Rough figures, taken from calculations and perturbed at random.

The binding energy (positive if they attract) (Mg_Hf(-2) + v_O(+1) → Mg_Hf–v_O(-1)) obtained with approximate r2SCAN for Mg on Hf's site next to a vacancy of O in monoclinic HfO2 (P21/c) is 0.66 eV.
If you need the segregation energy per defect for the Ru (10-13) GB with S at both interstitial site 1 and the large-volume substitutional site, approximate r2SCAN gives about -1.37 eV.
For antimony hopping between interstitial positions in monoclinic O2Zr (P21/c, 5+ charge state) (remark: r2SCAN's barrier changed by -0.31 eV from the smaller supercell to the larger, so it may not be converged in the cell's size), we find the approximate r2SCAN upper bound on the migration barrier (in all three dimensions) to be about 2.88 eV.
Modelling the β-(AlxGa1−x)2O3 (x = 0.25)/β-Al1.25In0.25Ga0.5O3 heterojunction on β-Al1.25In0.25Ga0.5O3(−201) with approximate dielectric-dependent hybrid + SOC, one finds that the electron barrier from the first layer into the second is 0.46 eV.
